Machine-learning estimates, not calculations

ML-estimated r²SCAN+rVV10 run on cubic HfRu (110) deposited on hexagonal YGa₂ (0001) finished: work per unit area to separate the interface into two free surfaces = 3.12 J/m²
ML-estimated r²SCAN+rVV10 run on P4/nmm Ta2Se(001) on Fm-3m TaC(100) finished: work per unit area to separate the interface into two free surfaces = 0.85 J/m²
ML-estimated r²SCAN+rVV10 run on P6/mmm NbAu2(11-20) on Fm-3m Ac(111) finished: work per unit area to separate the interface into two free surfaces = 2.88 J/m²
ML-estimated r²SCAN+rVV10 run on cubic Mo (110) deposited on trigonal Ti₆O (0001) finished: work per unit area to separate the interface into two free surfaces = 5.58 J/m²
ML-estimated r²SCAN+rVV10 run on tetragonal WB (001) deposited on rhombohedral BiFeO₃ (112̄0) (remark: this method failed a lab check: work of separation) finished: work per unit area to separate the interface into two free surfaces = 1.95 J/m²
ML-estimated r²SCAN+rVV10 run on cubic ScPt₃ (111) deposited on hexagonal WC (101̄0) finished: work per unit area to separate the interface into two free surfaces = 3.98 J/m²
ML-estimated r²SCAN+rVV10 run on Fm-3m ThGe(100) on Pm-3m LaCd(100) finished: work per unit area to separate the interface into two free surfaces = 1.85 J/m²
ML-estimated r²SCAN+rVV10 run on orthorhombic AuSn₄ (001) deposited on cubic GaSb (110) (remark: this method failed a lab check: work of separation) finished: work per unit area to separate the interface into two free surfaces = 0.72 J/m²
ML-estimated r²SCAN+rVV10 run on cubic Nb₃Pt (111) deposited on cubic LuMg (100) finished: work per unit area to separate the interface into two free surfaces = 3.75 J/m²